Machine-learning estimates, not calculations

Ge-I, C$_\text{Ge}$-Li$_\text{Ge}$ associate; ML-estimated hybrid DFT (HSE06) (remark: shallow levels aren't counted); (−1/−3) CTL below the CBM: 0.24 eV
wurtzite BeO [P6$_3$mc], Hf$_\text{Be}$-Na$_\text{Be}$ associate; surrogate hybrid DFT (HSE06) (remark: shallow levels aren't counted); (+2/+1) CTL below the CBM: 9.37 eV
2H-MoS$_2$ [P6$_3$/mmc], In$_\text{Mo}$-Sr$_\text{Mo}$ associate; ML-predicted hybrid DFT (HSE06) (remark: shallow levels aren't counted); (−1/−2) CTL below the CBM: 0.81 eV
beta-Ga$_2$O$_3$ [C2/m], Ge$_\text{Ga}$-W$_\text{Ga}$ associate; ML-predicted hybrid DFT (HSE06) (remark: shallow levels aren't counted); (+2/+1) CTL below the CBM: 0.96 eV